Values estimated by a neural network for known or invented materials (not simulated directly)

C15H14ClO in Cc, no. 9 was studied in ML-r2SCAN+rVV10, where its hole mass equals 9.0 mₑ. Within ML-r2SCAN+rVV10, C12H16Cl4CuN2 in C2/c, no. 15 is found to have a hole mass of 11.6 mₑ. C10H8CoN2O6V2 in P-1, no. 2 was studied in ML-r2SCAN+rVV10, where its hole mass equals 17.8 mₑ. Within ML-r2SCAN+rVV10, without spin-orbit coupling, averaged at 300 K, over all directions, ordered Ba0.5Sr4.5Zr2Se9 in P21212, no. 18 is found to have an average effective mass of holes of 1.44 mₑ.